Estimates for ideal, clean interfaces

TiSi2(111) [Fddd]/Sm(0001) / surrogate r²SCAN+rVV10 / W_sep 2.67 J m⁻²